## DyO7Si2Tl3 [P63/mcm]
ML-r²SCAN results
hole effective mass along [001]: 1.75 m0

## Sr2TaN3 [Cmcm]
ML-r²SCAN results
hole effective mass along [001]: 0.71 m0